ML estimates for real and hypothetical materials.

| Compound | Functional | Remark | Result |
|---|---|---|---|
| AgNbO3/PbSnO3 on Sr0.5Pb0.5SnO3(001) | an ML model of a dielectric-dependent hybrid + SOC | this method failed a lab check | valence band offset of AgNbO<sub>3</sub> with respect to PbSnO<sub>3</sub> 0.2 eV |
| junction between β-Al<sub>0.5</sub>In<sub>0.25</sub>Ga<sub>1.25</sub>O<sub>3</sub> and β-Al<sub>1.5</sub>Ga<sub>0.5</sub>O<sub>3</sub>, strained to β-Ga<sub>2</sub>O<sub>3</sub> (010) | an ML model of a dielectric-dependent hybrid + SOC | this method failed a lab check | valence band offset of β-Al<sub>0.5</sub>In<sub>0.25</sub>Ga<sub>1.25</sub>O<sub>3</sub> with respect to β-Al<sub>1.5</sub>Ga<sub>0.5</sub>O<sub>3</sub> 0.2 eV |
| junction between β-Al<sub>0.25</sub>In<sub>0.25</sub>Ga<sub>1.5</sub>O<sub>3</sub> and β-Al<sub>1.5</sub>In<sub>0.25</sub>Ga<sub>0.25</sub>O<sub>3</sub>, strained to β-In<sub>0.25</sub>Ga<sub>1.75</sub>O<sub>3</sub> (−201) | an ML model of a dielectric-dependent hybrid + SOC | this method failed a lab check | valence band offset of β-Al<sub>0.25</sub>In<sub>0.25</sub>Ga<sub>1.5</sub>O<sub>3</sub> with respect to β-Al<sub>1.5</sub>In<sub>0.25</sub>Ga<sub>0.25</sub>O<sub>3</sub> 0.3 eV |
| KNbO3/Ba0.5Ca0.5HfO3 on SrSn0.75Ti0.25O3(001) | an ML model of a dielectric-dependent hybrid + SOC | this method failed a lab check | valence band offset of KNbO<sub>3</sub> with respect to Ba<sub>0.5</sub>Ca<sub>0.5</sub>HfO<sub>3</sub> 0.5 eV |